crystal, method, remark, φBn [eV]
monoclinic Ta6S(100)/cubic NaCl(100) Schottky contact, ML-r2SCAN+rVV10 with HSE06 band edges, this method failed a lab check, 1.49